Estimated by a model fitted to DFT

beta-Ga2O3, Mo–Ga defect pair (Mo_{Ga}–Ga_{i})
functional: ML-HSE06
remark: shallow levels aren't counted
(3+/4+) CTL above the VBM: 1.75 eV